Estimates, from a fitted model

# ML-estimated bulk modulus [GPa]; ML-estimated atomic volume [Å³ per atom]; ML-estimated linear expansion coefficient [10⁻⁶/K]; ML-estimated total thermal conductivity [W/(m K)]; ML-estimated ΔH_f [eV/atom]
I3N | 8.4 36.8 40.2 1.1 0.35
LaNbS4 (space group P4_2/mnm) | 67 22.8 11.4 1.2 -1.64
Pt5Au3 | 238 15.64 10.2 67 0.04
LaFeAsO0.8F0.2 (space group P4/nmm) | 89 17.82 14.2 2.7 -2.02
V0.7Cr0.3 | 187 13.23 8.2 40 -0.03
CsNbAs2O6 | 30.4 17.56 18.2 1.3 -2.04
AsNO | 39.4 14.89 11.9 12 -0.47
Zr(OsSb3)4 | 114 22.8 9.2 2.4 -0.20